Learned estimates of DFT results for materials that may not exist.

ML-r²SCAN run on amorphous CoNiB alloy (atomic ratio Co:Ni:B = 66:26:8) (remark: a learned potential made the glass; the modulus is about 15% above a fully relaxed glass's) finished: elastic modulus (E) = 148 GPa
ML-r2SCAN+rVV10 run on amorphous As39Sb25In13S23 (remark: a learned potential made the glass) finished: elastic modulus (E) = 36 GPa
ML-r2SCAN+rVV10 run on a-Si–Zr–Ga–O–N (24.5 at.% Si, 6.8 at.% Zr, 6.4 at.% Ga, 43 at.% O and 19.3 at.% N) (remark: a learned potential made the glass) finished: elastic modulus (E) = 118 GPa
ML-r2SCAN+rVV10 run on a-GeAsTeS (atomic ratio Ge:As:Te:S = 23:22:30:25) (remark: a learned potential made the glass) finished: elastic modulus (E) = 21 GPa
ML-r2SCAN+rVV10 run on a-As31Te27Se18S24 (at.%) (remark: a learned potential made the glass) finished: elastic modulus (E) = 16 GPa
ML-r2SCAN+rVV10 run on amorphous Hf82Zr7La7Si4 oxide (remark: a learned potential made the glass) finished: elastic modulus (E) = 139 GPa
ML-r2SCAN+rVV10 run on amorphous Al64Si19Fe17 oxide (remark: a learned potential made the glass) finished: elastic modulus (E) = 125 GPa
ML-r²SCAN run on a-CoB (atomic ratio Co:B = 53:47) (remark: a learned potential made the glass; the modulus is about 15% above a fully relaxed glass's) finished: elastic modulus (E) = 227 GPa
ML-r2SCAN+rVV10 run on a-SiBN:H (6 at.% Si, 65 at.% B, 16 at.% N and 13 at.% H, density 1.718 g/cm³) (remark: a learned potential made the glass) finished: elastic modulus (E) = 122 GPa
ML-r2SCAN+rVV10 run on a-Si–Zr–Ge–Sr–O (17.1 at.% Si, 7.8 at.% Zr, 6.8 at.% Ge, 2.4 at.% Sr and 65.9 at.% O) (remark: a learned potential made the glass) finished: elastic modulus (E) = 68 GPa
ML-r2SCAN+rVV10 run on a-GeAsSeS (atomic ratio Ge:As:Se:S = 16:18:11:55) (remark: a learned potential made the glass) finished: elastic modulus (E) = 14 GPa
ML-r2SCAN+rVV10 run on a-SiB2.125 (density 2.171 g/cm³) (remark: a learned potential made the glass) finished: elastic modulus (E) = 169 GPa
ML-r2SCAN+rVV10 run on amorphous Ge16Ga29Te55 (remark: a learned potential made the glass) finished: elastic modulus (E) = 30 GPa
ML-r2SCAN+rVV10 run on a-Zr–Ti–Bi–O (20.3 at.% Zr, 10.2 at.% Ti, 3.4 at.% Bi and 66.1 at.% O) (remark: a learned potential made the glass) finished: elastic modulus (E) = 125 GPa
ML-r2SCAN+rVV10 run on a-Al–Ca–Nb–B–O (13.8 at.% Al, 9.6 at.% Ca, 8.8 at.% Nb, 6.1 at.% B and 61.6 at.% O) (remark: a learned potential made the glass) finished: elastic modulus (E) = 83 GPa
ML-r2SCAN+rVV10 run on a-Al–Hf–Si–O (14.7 at.% Al, 14 at.% Hf, 7.2 at.% Si and 64.2 at.% O) (remark: a learned potential made the glass) finished: elastic modulus (E) = 129 GPa
ML-r²SCAN run on amorphous FeCoBP alloy (atomic ratio Fe:Co:B:P = 57:20:18:5) (remark: a learned potential made the glass; the modulus is about 15% above a fully relaxed glass's) finished: elastic modulus (E) = 172 GPa
ML-r2SCAN+rVV10 run on a-GeSeS (atomic ratio Ge:Se:S = 29:33:38) (remark: a learned potential made the glass) finished: elastic modulus (E) = 14 GPa
ML-r²SCAN run on a-CoZrP (atomic ratio Co:Zr:P = 32:18:50) (remark: a learned potential made the glass; the modulus is about 15% above a fully relaxed glass's) finished: elastic modulus (E) = 148 GPa
ML-r2SCAN+rVV10 run on amorphous Hf87Ba13 oxide (remark: a learned potential made the glass) finished: elastic modulus (E) = 123 GPa
ML-r2SCAN+rVV10 run on amorphous Zn48Hf32In14Ga6 oxide (remark: a learned potential made the glass) finished: elastic modulus (E) = 111 GPa
ML-r2SCAN+rVV10 run on a-GaSbTe (atomic ratio Ga:Sb:Te = 18:53:29) (remark: a learned potential made the glass) finished: elastic modulus (E) = 32 GPa
ML-r2SCAN+rVV10 run on a-W–In–O (19.3 at.% W, 9.1 at.% In and 71.6 at.% O) (remark: a learned potential made the glass) finished: elastic modulus (E) = 46 GPa
ML-r2SCAN+rVV10 run on a-GeSbTeSe (atomic ratio Ge:Sb:Te:Se = 35:27:22:16) (remark: a learned potential made the glass) finished: elastic modulus (E) = 31 GPa
ML-r2SCAN+rVV10 run on a-GeSeS (atomic ratio Ge:Se:S = 8:82:10) (remark: a learned potential made the glass) finished: elastic modulus (E) = 12 GPa
ML-r2SCAN+rVV10 run on amorphous C84B11Si5 at 2.995 g/cm³ (remark: a learned potential made the glass) finished: elastic modulus (E) = 562 GPa
ML-r2SCAN+rVV10 run on a-Si–La–Ti–O–N (23.1 at.% Si, 9.4 at.% La, 3.6 at.% Ti, 56.9 at.% O and 7 at.% N) (remark: a learned potential made the glass) finished: elastic modulus (E) = 84 GPa
ML-r2SCAN+rVV10 run on amorphous Nb46B28Si26 oxide (remark: a learned potential made the glass) finished: elastic modulus (E) = 53 GPa
ML-r2SCAN+rVV10 run on amorphous In71Al29 oxynitride with 27% N (remark: a learned potential made the glass) finished: elastic modulus (E) = 117 GPa
ML-r2SCAN+rVV10 run on a-Al–Hf–Nb–Si–O (11.2 at.% Al, 10.8 at.% Hf, 8.1 at.% Nb, 3.7 at.% Si and 66.2 at.% O) (remark: a learned potential made the glass) finished: elastic modulus (E) = 116 GPa
ML-r2SCAN+rVV10 run on a-GeSiAs (atomic ratio Ge:Si:As = 4:82:14) (remark: a learned potential made the glass) finished: elastic modulus (E) = 89 GPa
ML-r2SCAN+rVV10 run on a-Bi–B–O–N (34.6 at.% Bi, 12.2 at.% B, 19.1 at.% O and 34 at.% N) (remark: a learned potential made the glass) finished: elastic modulus (E) = 47 GPa